Compound, Space group, Theory, Estimated onset–gap separation (E_onset − E_gap) [eV]
KMgCrH6, P312, ML-r2SCAN+U shifted to the HSE06 gap, 0.231
TcNiBr₆, Pnma, ML-r2SCAN+U+rVV10 shifted to the HSE06 gap, 0.107
LiInSeS, Pmmm, ML-r2SCAN shifted to the HSE06 gap, 0.355
InSnS₃, P1, ML-r2SCAN+rVV10 shifted to the HSE06 gap, 0.456
C₈H₁₀N₄CdO₆, P2₁/c, ML-r2SCAN+rVV10 shifted to the HSE06 gap, 0.062
Ag₂BaThO₄, P2/m, ML-r2SCAN shifted to the HSE06 gap, 0.521
Na₂MgF₄, I4/mmm, ML-r2SCAN shifted to the HSE06 gap, 0.242
Na₃OsO₄(OH)₂, Fdd2, ML-r2SCAN shifted to the HSE06 gap, 0.032
Na3Pb2US6, C2/m, ML-r2SCAN shifted to the HSE06 gap, 0.291
Na2PdTe3O12, R-3m, ML-r2SCAN shifted to the HSE06 gap, 0.319
MnAl2Fe3TeO12, Cm, ML-r2SCAN+U shifted to the HSE06 gap, 0.187
YPt(SO₄)₂, P1̄, ML-r2SCAN shifted to the HSE06 gap, 0.242